Properties predicted by machine learning

ML-DFT (r2SCAN) run on orthorhombic B₃Nb₂Sn in Cmmm finished: net magnetic moment = 0.000 μB/atom